Estimates, from a fitted model

Columns: ML-estimated temperature of fusion [K]; ML-estimated formation enthalpy [eV/at.]; ML-estimated Debye temperature [kelvin]; ML-estimated rigidity modulus [GPa]; ML-estimated polycrystalline bulk modulus [gigapascals]
F: 78, -0.22, 160, 3.5, 4.01
K$_3$GdI$_6$: 860, -1.66, 120, 5.9, 12.4
Li$_4$Al$_{60}$: 880, -0.05, 460, 32, 69
TaP$_8$: 1200, -0.27, 370, 45, 63
GdCd$_4$ [P4/mbm, No. 127]: 1100, -0.28, 190, 24, 57
YF: 1700, -2.86, 360, 43, 76
Nb$_5$Cu$_3$: 1600, 0.01, 330, 63, 173
FeAs2O4: 930, -1.42, 310, 22, 47.0